Estimated by a model fitted to DFT

β-Si₃N₄, phosphorus-scandium pair (P(Si)–Sc(Si)) / ML-predicted HSE06 / complex binding energy (P(Si)• + Sc(Si)× ⇌ (P(Si)-Sc(Si))•, energy cost of separating the pair) 0.49 eV
monoclinic Ga₂O₃, hafnium-phosphorus pair (Hf(Ga)–P(O)) / surrogate HSE06 (remark: shallow levels aren't counted) / (4+/6+) charge transition level above the VBM 1.15 eV
baddeleyite-type HfO₂, silicon-potassium pair (Si(Hf)–Kᵢ) / surrogate HSE06 / complex binding energy (Fermi energy at the conduction band edge, energy cost of separating the pair) 1.06 eV
La₂O₃ (space group P3̄m1), silver hopping between interstitial positions, hexagonal, 2+ charge state / surrogate r2SCAN / migration barrier 1.11 eV
wurtzite ZnO, bromine-titanium pair (Br(O)–Ti(Zn)) / ML-estimated HSE06 / complex binding energy (Fermi energy at the valence band edge, energy cost of separating the pair) -1.17 eV
2H-AlN, manganese-silicon pair (Mn(Al)–Si(N)) / estimated HSE06 (remark: shallow levels aren't counted) / acceptor ionization energy (−/0) 2.9 eV
rhombohedral LaAlO₃, arsenic-scandium pair (As(Al)–Sc(La)) / ML-predicted HSE06 / complex binding energy (neutral pair from neutral constituents, energy cost of separating the pair) 0.18 eV
Y3Al5O12 (space group Ia-3d), Sn migration by the interstitial mechanism, garnet, charge 0 / estimated HSE06 / migration barrier 0.68 eV
ZrN (space group Fm-3m), Cr migration by the vacancy mechanism, rock-salt, on Zr's site, paired with a vacancy of Zr / surrogate r2SCAN / migration barrier 3.63 eV
4H-SiC (space group P6₃mc), arsenic-fluorine pair (As(C)–F(C)) / ML-predicted HSE06 / complex binding energy (As(C)• + F(C)′ ⇌ (As(C)-F(C))×, energy cost of separating the pair) 1.71 eV
baddeleyite (ZrO₂), germanium-silicon pair (Ge(Zr)–Si(Zr)) / ML-predicted HSE06 (remark: shallow levels aren't counted) / (0/+) charge transition level above the VBM 0.81 eV
wurtzite BeO, arsenic-gallium pair (As(Be)–Ga(Be)) / ML-HSE06 (remark: shallow levels aren't counted) / (4−/2−) charge transition level below the CBM 0.6 eV
SiGe (space group F-43m), Cr migration by the interstitial mechanism, ordered zinc-blende, charge 0 / ML-predicted r2SCAN / migration barrier 0.81 eV
alpha-quartz SiO₂ (space group P3₂21), fluorine-chromium pair (F(O)–Crᵢ) / ML-estimated HSE06 / complex binding energy (Fermi energy at mid-gap, energy cost of separating the pair) 0.69 eV
rutile GeO2 (space group P42/mnm), Be on Ge's site next to W on Ge's site / estimated HSE06 (remark: shallow levels aren't counted) / acceptor ionization energy (−/0) 3.54 eV
2H-WS₂, beryllium-carbon pair (Be(W)–Cᵢ) / estimated HSE06 (remark: shallow levels aren't counted) / (0/+) charge transition level above the VBM 0.1 eV